Surrogate-model predictions

We ran ML-r2SCAN+rVV10 on Pb(001) on TaN-ended Ta2N(10−11) (ε-Fe2N structure) (remark: this method has passed no lab check, and failed one on pairs that react) and found that its work of separation is 1.5 J/m². When CaS(100) covered by CuAu(101) is calculated with ML-r2SCAN+rVV10 (remark: this method failed a lab check: work of separation), the work of separation is 0.9 J/m². When Immm Sr2PdO3(001) on R-3m TlBiTe2(10-14) is calculated with ML-r2SCAN+rVV10, the work of separation is 0.5 J/m². We ran ML-r2SCAN+rVV10 on Cmcm La3TaO7(001) on I41/amd TiO2(112) and found that its work of separation is 0.9 J/m². When MgRh2O4(110) covered by Au(110) is calculated with ML-r2SCAN+rVV10 (remark: this method failed a lab check: work of separation), the work of separation is 2.1 J/m². When Na(100) covered by ZrSi2(001) is calculated with ML-r2SCAN+rVV10, the work of separation is 1 J/m². We ran ML-r2SCAN+rVV10 on TaN(10-10) (P-6m2) covered by Ni(111) and found that its work of separation is 2.9 J/m². When Ga4GeO8(001) covered by Cr3Si(110) is calculated with ML-r2SCAN+rVV10 (remark: this method failed a lab check: work of separation), the work of separation is 3.3 J/m². When ThN(100) covered by TaN(10-10) (P-62m) is calculated with ML-r2SCAN+rVV10, the work of separation is 3.1 J/m². We ran ML-r2SCAN+rVV10 on LaGa2(10-12) covered by MnBi(10-10) and found that its work of separation is 1.5 J/m². When a film of Cu(001) on α-silicon nitride-structured Si3N4(0001) is calculated with ML-r2SCAN+rVV10 (remark: this method failed its lab check), the work of separation is 1.9 J/m². When CaSnF6(01-12) covered by monoclinic HfZrO4(102) [ferroelectric hafnia (210)] is calculated with ML-r2SCAN+rVV10, the work of separation is 1 J/m². We ran ML-r2SCAN+rVV10 on BiNbO4(010) covered by ScAl3N4(010) [wurtzite (11-20)] and found that its work of separation is 1.6 J/m². We ran ML-r2SCAN+rVV10 on ThTe(100) covered by Ni3Sn4(001) and found that its work of separation is 3.2 J/m². When P21/c As2Se3(010) on Pnma LaLuO3(100) is calculated with ML-r2SCAN+rVV10, the work of separation is 0.5 J/m². When P6/mmm FeSn(10-10) on P63/mmc ZrNi3(0001) is calculated with ML-r2SCAN+rVV10, the work of separation is 3.2 J/m². When R-3c ScBO3(10-14) on P2/c MgWO4(110) is calculated with ML-r2SCAN+rVV10, the work of separation is 1.7 J/m². When CsS(101) covered by CuGaS2(110) is calculated with ML-r2SCAN+rVV10, the work of separation is 0.3 J/m². We ran ML-r2SCAN+rVV10 on P63/mmc Pt2B(10-10) on I-42d CuGaS2(101) (remark: this method failed a lab check: work of separation) and found that its work of separation is 1.3 J/m². When Pm-3m ThRh3(110) on Pnma Ir2Si(100) is calculated with ML-r2SCAN+rVV10, the work of separation is 4.6 J/m². We ran ML-r2SCAN+rVV10 on Pnma PtSi(101) on Cmcm ScGe(010) and found that its work of separation is 2.9 J/m². We ran ML-r2SCAN+rVV10 on AlGaN2(010) [wurtzite (10-10)] covered by ZrRu(100) (remark: this method failed a lab check: work of separation) and found that its work of separation is 3.1 J/m². We ran ML-r2SCAN+rVV10 on I4/mmm SrGa4(112) on Fm-3m NbN(100) and found that its work of separation is 1.5 J/m². We ran ML-r2SCAN+rVV10 on KSmS2(0001) covered by ZnAl2S4(111) and found that its work of separation is 0.9 J/m². We ran ML-r2SCAN+rVV10 on orthorhombic BiVO4(010) covered by tetragonal MoO2(100) (remark: this method failed a lab check: work of separation) and found that its work of separation is 1.1 J/m². We ran ML-r2SCAN+rVV10 on Hf2N2S(0001) covered by CoSi(100) (remark: this method failed a lab check: work of separation) and found that its work of separation is 2 J/m². When Sr2PdO3(001) covered by CoGa(110) is calculated with ML-r2SCAN+rVV10 (remark: this method failed a lab check: work of separation), the work of separation is 0.9 J/m². When Cs2SnCl6(110) covered by LaMg3(110) is calculated with ML-r2SCAN+rVV10 (remark: this method failed a lab check: work of separation), the work of separation is 1 J/m². We ran ML-r2SCAN+rVV10 on a film of Ca(111) on MgCO3(10−14) (remark: this method failed a lab check: a work of adhesion's change between two substrates) and found that its work of separation is 0.6 J/m². When Fm-3m TiC(100) on Pnma GaO2H(100) is calculated with ML-r2SCAN+rVV10 (remark: this method failed a lab check: work of separation), the work of separation is 0.9 J/m². When F-43m BP(100) on F-43m SiC(110) is calculated with ML-r2SCAN+rVV10, the work of separation is 3.8 J/m². When Rb2HgO2(001) covered by Ir2P(100) is calculated with ML-r2SCAN+rVV10 (remark: this method failed a lab check: work of separation), the work of separation is 1.4 J/m².